At the ML-r2SCAN+rVV10 level, amorphous silicon-tellurium-selenium (34 at.% Si, 41 at.% Te and 25 at.% Se) (remark: a learned potential made the glass) shows a formation energy of -0.1 eV atom⁻¹. According to ML-r2SCAN+rVV10, amorphous tungsten-silicon-tellurium-sulfur (10 at.% W, 11 at.% Si, 68 at.% Te and 11 at.% S) (remark: a learned potential made the glass) has a formation energy of -0.1 eV atom⁻¹. At the ML-r2SCAN+rVV10 level, amorphous (Zr0.45Ti0.35Si0.2)O2 (remark: a learned potential made the glass) shows a formation energy of -3.4 eV atom⁻¹. At the ML-r²SCAN level, amorphous nickel-tin-tungsten (76 at.% Ni, 22 at.% Sn and 2 at.% W) (remark: a learned potential made the glass) shows a formation energy of 0.0 eV atom⁻¹. At the ML-r2SCAN+rVV10 level, amorphous P7Se75Te18 (remark: a learned potential made the glass) shows a formation energy of 0.1 eV atom⁻¹. According to ML-r2SCAN+rVV10, amorphous niobium-germanium (65 at.% Nb and 35 at.% Ge) (remark: a learned potential made the glass) has a formation energy of -0.3 eV atom⁻¹. At the ML-r2SCAN+rVV10 level, amorphous yttrium-carbon (66 at.% Y and 34 at.% C, density 2.555 g/cm³) (remark: a learned potential made the glass) shows a formation energy of -0.1 eV atom⁻¹. According to ML-r2SCAN+rVV10, amorphous germanium-selenium-sulfur (20 at.% Ge, 54 at.% Se and 26 at.% S) (remark: a learned potential made the glass) has a formation energy of -0.1 eV atom⁻¹.